# A fitted model's guesses for materials that may not exist (not calculations)

ML-DFT-r2SCAN run on NiBe2 (space group Fddd, No. 70) finished: intraband plasma frequency = 4.30 eV
ML-DFT-r2SCAN run on AgIr5S8 (space group F-43m, No. 216) finished: intraband plasma frequency = 1.67 eV
ML-DFT-r2SCAN run on Er9Sc3Cu2Ag4Au6 (space group P4/mmm) finished: intraband plasma frequency = 3.70 eV
ML-DFT-r2SCAN run on Hf3Sb (space group Pmna, No. 53) finished: intraband plasma frequency = 2.22 eV
ML-DFT-r2SCAN run on MgW5V2 (space group I4/mmm) finished: intraband plasma frequency = 4.13 eV
ML-DFT-r2SCAN run on Rh2Ga2Ge (space group P-3m1, No. 164) finished: intraband plasma frequency = 5.73 eV
ML-DFT-r2SCAN run on InFe3Ni3Au (space group P-42m, No. 111) finished: intraband plasma frequency = 5.44 eV
ML-r2SCAN, from the Fermi surface run on Co4ReNi36Sn9B4 (space group P2/c, No. 13) finished: average plasma frequency = 2.01 eV
ML-DFT-r2SCAN run on ScPt2Ge (space group Cmcm, No. 63) finished: intraband plasma frequency = 3.89 eV
ML-r2SCAN+rVV10 run on GeV2Se4O2 (space group P3m1, No. 156) finished: intraband plasma frequency = 0.95 eV
ML-DFT-r2SCAN run on MgRuPtGa (space group Pmmm, No. 47) finished: intraband plasma frequency = 5.53 eV
ML-DFT-r2SCAN run on CaCu3Zn2 (space group Cmmm, No. 65) finished: intraband plasma frequency = 6.68 eV
ML-DFT-r2SCAN run on MnRhSbB6 (space group P-31c, No. 163) finished: intraband plasma frequency = 2.80 eV
ML-DFT-r2SCAN run on Ca2PtAg2 (space group Cmcm) finished: intraband plasma frequency = 4.31 eV
ML-DFT-r2SCAN run on HfZr2NiPd2Al3 (space group Amm2) finished: intraband plasma frequency = 3.03 eV
ML-DFT-r2SCAN run on TbCrOSe2 (space group C2/m, No. 12) finished: intraband plasma frequency = 0.53 eV
ML-DFT-r2SCAN run on La6PdIn (space group I4/mmm, No. 139) finished: intraband plasma frequency = 2.70 eV
ML-DFT-r2SCAN run on MgZn2Ga3 (space group Immm, No. 71) finished: r2SCAN plasma frequency = 6.79 eV
ML-DFT-r2SCAN run on Ti2Rh3Sn2 (space group R3m, No. 160) finished: intraband plasma frequency = 1.61 eV
ML-DFT-r2SCAN run on YSnN (space group P4/nmm, No. 129) finished: intraband plasma frequency = 5.48 eV
ML-DFT-r2SCAN run on Hf2ZrPt9 (space group P4/mmm, No. 123) finished: intraband plasma frequency = 1.99 eV
ML-DFT-r2SCAN run on Sc2TiNi2 (space group Immm) finished: intraband plasma frequency = 3.23 eV
ML-DFT-r2SCAN run on CsNa2Po2Te4O18 (space group P-4m2, No. 115) finished: intraband plasma frequency = 1.75 eV
ML-DFT-r2SCAN run on CrIr9Ga2 (space group P4/mmm, No. 123) finished: intraband plasma frequency = 4.34 eV
ML-DFT-r2SCAN run on MnFeSi5 (space group P21/m, No. 11) finished: r2SCAN plasma frequency = 1.72 eV
ML-DFT-r2SCAN run on Mn5Ta5Ge6 (space group I422, No. 97) finished: intraband plasma frequency = 1.73 eV
ML-DFT-r2SCAN run on Li3Mg10Ni2P2Pt3 (space group Fm-3m, No. 225) finished: intraband plasma frequency = 3.34 eV
ML-DFT-r2SCAN run on Y4PNS2 (space group P2/m, No. 10) finished: intraband plasma frequency = 4.03 eV
ML-DFT-r2SCAN run on Mg6IrPt2 (space group P-3m1, No. 164) finished: intraband plasma frequency = 5.11 eV
ML-DFT-r2SCAN run on SrPd3Ge (space group Imma) finished: intraband plasma frequency = 3.57 eV
ML-DFT-r2SCAN run on ZrPdSi (space group P21/m, No. 11) finished: r2SCAN plasma frequency = 1.68 eV
ML-DFT-r2SCAN run on BiInTe2 (space group P4/mmm, No. 123) finished: intraband plasma frequency = 5.71 eV